formula  theory  remark  result
NaSbO3/PbSnO3 on PbSnO3(001)  an ML model of a dielectric-dependent hybrid + SOC  this method failed a lab check  valence band lineup (NaSbO<sub>3</sub> measured from PbSnO<sub>3</sub>) -0.95 eV
β-Al<sub>1.25</sub>Ga<sub>0.75</sub>O<sub>3</sub>–β-Al<sub>0.75</sub>In<sub>0.5</sub>Ga<sub>0.75</sub>O<sub>3</sub> heterointerface, (001) orientation, at the in-plane lattice constant of β-Al<sub>1.25</sub>Ga<sub>0.75</sub>O<sub>3</sub>  an ML model of a dielectric-dependent hybrid + SOC  this method failed a lab check  valence band lineup (β-Al<sub>1.25</sub>Ga<sub>0.75</sub>O<sub>3</sub> measured from β-Al<sub>0.75</sub>In<sub>0.5</sub>Ga<sub>0.75</sub>O<sub>3</sub>) -0.44 eV
KNbO<sub>3</sub>–Sr<sub>0.5</sub>Ca<sub>0.5</sub>ZrO<sub>3</sub> heterointerface, (001) orientation, at the in-plane lattice constant of SrZr<sub>0.75</sub>Hf<sub>0.25</sub>O<sub>3</sub>  an ML model of a dielectric-dependent hybrid + SOC  this method failed a lab check  valence band lineup (KNbO<sub>3</sub> measured from Sr<sub>0.5</sub>Ca<sub>0.5</sub>ZrO<sub>3</sub>) 0.78 eV
Sr<sub>0.5</sub>Pb<sub>0.5</sub>HfO<sub>3</sub>–Ba<sub>0.5</sub>Ca<sub>0.5</sub>HfO<sub>3</sub> heterointerface, (001) orientation, at the in-plane lattice constant of PbSnO<sub>3</sub>  an ML model of a dielectric-dependent hybrid + SOC  this method failed a lab check  valence band lineup (Sr<sub>0.5</sub>Pb<sub>0.5</sub>HfO<sub>3</sub> measured from Ba<sub>0.5</sub>Ca<sub>0.5</sub>HfO<sub>3</sub>) 1.26 eV